Estimates for ideal, clean interfaces

orthorhombic TiGe2(111) on a wurtzite CuI(11-20) substrate / ML-estimated r2SCAN+rVV10 (remark: this method failed a lab check: work of separation) / work of interfacial separation 0.5 J/m^2
cubic CoGa(111) on a L12 VRh3(111) substrate / ML-estimated r2SCAN+rVV10 / work of interfacial separation 4.4 J/m^2
Cr(110)–MnP-type PdSi(011) interface / ML-estimated r2SCAN+rVV10 (remark: this method has passed no lab check, and failed one on pairs that react) / work of separation (WoS) 3.3 J/m^2
cubic CdTe(110) on an orthorhombic BaAu2P4(001) substrate / ML-estimated r2SCAN+rVV10 / work of interfacial separation 0.6 J/m^2
cubic GaN(100) on a PbFCl-type BaHCl(001) substrate / ML-estimated r2SCAN+rVV10 / work of interfacial separation 1.4 J/m^2
cubic LaH2(111) on a hexagonal YCu5(10-10) substrate / ML-estimated r2SCAN+rVV10 / work of interfacial separation 1.7 J/m^2
cubic NdB6(111) on a cubic CdS(110) substrate / ML-estimated r2SCAN+rVV10 (remark: this method failed a lab check: work of separation) / work of interfacial separation 0.7 J/m^2
hexagonal YGa2(10-11) on a tetragonal AgInS2(110) substrate / ML-estimated r2SCAN+rVV10 (remark: this method failed a lab check: work of separation) / work of interfacial separation 1.5 J/m^2
Cmc21 BaZnF4(010) on Fm-3m Ba2MgWO6(100) / ML-estimated r2SCAN+rVV10 / work of interfacial separation 0.8 J/m^2
cubic RbH(110) on a cubic AlAs(110) substrate / ML-estimated r2SCAN+rVV10 / work of interfacial separation 1.2 J/m^2
P42/mnm TaO2(101) on P-3m1 SnS2(0001) / ML-estimated r2SCAN+rVV10 (remark: this method failed a lab check: work of separation) / work of interfacial separation 1.9 J/m^2
cubic Ir(110) on a monoclinic ZrTe3(001) substrate / ML-estimated r2SCAN+rVV10 / work of interfacial separation 2.1 J/m^2